However they are worded, all statements below give machine-learned estimates of the named method's results, not calculations or measurements. Some random noise has been added.

Within surrogate r2SCAN+rVV10, the work of separation (relaxed separated slabs minus the joined interface, per unit area, with the impurity on its preferred side) for the interface between Sn(100) and zircon-type ZrSiO4(100) containing 1.0e15 Cl atoms per square centimetre (remark: this method failed a lab check: a work of adhesion's change between two substrates) comes to 0.35 J/m2.
Our surrogate r2SCAN+rVV10 estimate of the relaxed work of separation (impurity left on the energetically preferred surface) for Rh(111) bonded to olivine-type BeAl2O4(100) with B impurities at 7.3e14 cm⁻² in between (remark: this method failed a lab check: a work of adhesion's change between two substrates) is 2.7 J/m².
Within surrogate r2SCAN+rVV10, the interfacial work of separation (both surfaces relaxed, impurity retained by the one that binds it more strongly) for TiN(001) in contact with polar orthorhombic hafnia-type HfO2(100) across an interface containing 1.2e15 atoms/cm² of N (remark: this method failed a lab check: a work of adhesion's change between two substrates) comes to about 0.4 J/m².
With the surrogate r2SCAN functional, the interfacial work of separation for Ba(110) bonded to bixbyite-type Sc2O3(110) with 5.1 atoms/nm² of F in between (remark: not checked against measurements) works out to 1.0 J/m2.
Surrogate r2SCAN+rVV10 puts the work of separation (relaxed separated slabs minus the joined interface, per unit area, with the impurity on its preferred side) for Pt(111) deposited over 11.9 Zr atoms per square nanometre on rutile-type GeO2(101) (remark: this method failed a lab check: a work of adhesion's change between two substrates) at about 6.0 J/m².
For the Ru(0001)/HfO2(001) (tetragonal zirconia structure) stack with 0.17 ML of Si between the layers (remark: this method failed a lab check: a work of adhesion's change between two substrates), the interfacial work of separation expected from surrogate r2SCAN+rVV10 is 1.30 J/m2.
When RuAl(110) deposited over 3.9e14 Cr atoms per square centimetre on MoB(112) (α-MoB structure) (remark: not checked against measurements) is treated with surrogate r2SCAN, the relaxed work of separation (impurity left on the energetically preferred surface) is 3.49 J/m2.
The surrogate r2SCAN functional places the work of adhesion (energy per area to part the interface into relaxed surfaces, leaving the impurity where the energy is lower) for In(101) on rock salt-type TiN(110) with a sheet density of 5.9e14 C atoms per cm² where the two meet (remark: not checked against measurements) at about 1.3 J/m².
According to surrogate r2SCAN+rVV10, the work of separation for the Sb(0001)-on-CuAl2-type Ta2Si(101) interface carrying B at 0.50 monolayer coverage (remark: this method has passed no lab check, and failed one on pairs that react) equals 1.80 J/m2.
Using surrogate r2SCAN, we find that the work of separation after relaxation for the Nb(110)/fluorite-type CaF2(111) junction incorporating S at an areal density of 4.7 nm^-2 (remark: not checked against measurements) is 0.36 J/m2.
